ML estimates for materials that may not exist (not first-principles results)

crystal; space group; theory; density [g/cm³]
Na2HgSnTe4; Immm, No. 71; ML-r2SCAN+rVV10; 5.82
MgPd2O3; Cmcm; ML-HSE06+D3; 6.74
MgSr2Ge3; Fmmm, No. 69; ML-r2SCAN; 4.42
Zn3Cd5Sn6Sb2P14; P63/mmc; ML-HSE06; 4.95
Cs2B4O7; P-1, No. 2; ML-r2SCAN; 3.64
RaNaW2O8; P-1, No. 2; ML-r2SCAN; 6.62
Mg2RuAl3; P63/mmc; ML-r2SCAN; 3.83
Mg2Ni17; R-3m, No. 166; ML-r2SCAN; 8.04
SrPb2MnCl8; P2/m; ML-r2SCAN+U+rVV10; 4.03
V4As2N; Pbam; ML-r2SCAN; 6.67
LaMgBi; P-62m, No. 189; ML-r2SCAN; 6.82
U2Sn2Ir5Ru5; P21/c; ML-r2SCAN; 15.7